Neural-network predictions for known or invented materials (not simulated directly)

At the ML-r2SCAN level, amorphous In70Zr26W4 (remark: a learned potential made the glass) shows a mass per unit volume of 7.38 g/cc.

At the ML-r2SCAN level, the (010) monoclinic Y₃CS surface (#5) shows a work function Φ of 2.80 eV.